Estimates, from a fitted model

For each compound: ML-estimated thermal conductivity k [W m⁻¹ K⁻¹]; ML-estimated Debye temperature θ_D [K]; ML-estimated Hill shear modulus [gigapascals]; ML-estimated average volume per atom [Å³]; ML-estimated bulk modulus K [GPa]
Zn2AgInS4, 2.19 266 23.5 21.9 63
C2P, 59 495 36.9 13.02 46
AlSe3Si, 2.49 229 20.0 23.2 39
AlCoY, 10.1 359 45.0 18.17 90
Br4Te, 0.54 113 5.6 35.4 10
Al5Bi3O12, 5.4 465 71 12.01 120
BiFPbSe3Sr, 0.67 184 22.5 26.2 43
AsCdPSn, 4.52 246 27.0 26.3 60